## Ru(0001) on PbWO4(001) (scheelite structure)
ML-r2SCAN+rVV10 with HSE06 band edges results
Schottky barrier to the conduction band: 1.62 eV

## Al<sub>2</sub>SiO<sub>5</sub>(101) (andalusite structure) with a Na(110) overlayer
ML-r2SCAN+rVV10 with HSE06 band edges results
Schottky barrier to the conduction band: 1.64 eV

## ZrO<sub>2</sub>(−111) (baddeleyite structure) with a Ce(001) overlayer
ML-r2SCAN+rVV10 with HSE06 band edges results
Schottky barrier to the conduction band: 0.88 eV

## Pd(111) on ThO2(111) (fluorite structure)
ML-r2SCAN+rVV10 with HSE06 band edges results
Schottky barrier to the conduction band: 3.15 eV

## SrO(001) (rock salt structure) with a Zn(0001) overlayer
ML-r2SCAN+rVV10 with HSE06 band edges results
Schottky barrier to the conduction band: 2.18 eV

## SiC(11−20) (4H structure) with an Al<sub>3</sub>Sc(111) overlayer
ML-r2SCAN+rVV10 with HSE06 band edges results
Schottky barrier to the conduction band: 1.42 eV

## SrMoO<sub>4</sub>(001) (scheelite structure) with an Al<sub>3</sub>Sc(111) overlayer
ML-r2SCAN+rVV10 with HSE06 band edges results
Schottky barrier to the conduction band: 0.62 eV

## Cu<sub>2</sub>O(111) (cuprite structure) with an Os(0001) overlayer
ML-r2SCAN+rVV10 with HSE06 band edges results
Schottky barrier to the conduction band: 1.08 eV